Output of a DFT surrogate for real and hypothetical materials:

ML-r²SCAN+rVV10 with HSE06 band edges run on Sb2Se3 in Pnma, Al on Sb's site, in the growth that favours it most (remark: further charges may be stable) finished: defect formation energy at mid-gap = 0.60 eV
ML-r2SCAN run on CoPtGe₂ in Pmc2₁ finished: estimated band gap = 0.00 eV
ML-r2SCAN run on La₂NiAu in P2₁/m, (0 1 0) face finished: surface energy per unit area = 0.82 J/m²
ML-HSE06 + spin-orbit coupling run on InP/ZnSe₁₋ₓTeₓ (x = 0.0625) heterojunction, coherently strained to (001)-oriented GaAs₀.₈₇₅P₀.₁₂₅ (remark: this method failed a lab check) finished: conduction-band edge of ZnSe₀.₉₃₇₅Te₀.₀₆₂₅ above that of InP = 0.33 eV
ML-HSE06 run on Ca2Mg6Te7Se in P-1, (01-1) surface, from the bulk band edges finished: IP = 5.44 eV
ML-r²SCAN+U run on PtHfO₄ in Cmmm finished: shear modulus of elasticity = 88 GPa
ML-r²SCAN+rVV10 run on platinum carbide in P1̄ finished: estimated band gap = 0.00 eV
ML-r²SCAN+rVV10 run on CaMgTe2 in Fm-3m finished: ΔH_f = -1.41 eV per atom
ML-HSE06 run on Rb₂AgInP₂ in Ibam finished: static ε_r = 13.6
an ML model of a learned potential run on amorphous strontium silicon oxynitride (Si/(Sr+Si) = 0.46, N/(N+O) = 0.39) finished: density = 3.84 g/cm^3
ML-r2SCAN run on amorphous yttrium boron lutetium oxynitride (B/(Y+B+Lu) = 0.2, Lu/(Y+B+Lu) = 0.11, N/(N+O) = 0.5) (remark: a learned potential made the glass) finished: dielectric constant κ (static) = 18.7
ML-rev-vdW-DF2 run on RbPbVO4 in P21/m finished: estimated band gap = 3.29 eV
ML-r2SCAN run on CaB₇O₁₂ in Im3̄, (1 1 0) face finished: energy of adsorption of H₂O (r²SCAN meta-GGA) = -1.28 eV
ML-HSE06 with spin-orbit coupling where it matters, averaged at 300 K, over all directions run on Mg₄InPSe₄ in P2₁, carriers: holes finished: average effective mass of holes with the HSE06 hybrid functional = 1.32 m_e
ML-HSE06 run on silica in P4₂/nmc, Sb_Si defect (remark: further charges may be stable) finished: (+/0) level relative to the valence band maximum = 4.15 eV
ML-r2SCAN run on NdCu₄Ga₈ in I4/mmm, (1 0 0) face finished: r²SCAN ΔE_ads(N) = -0.03 eV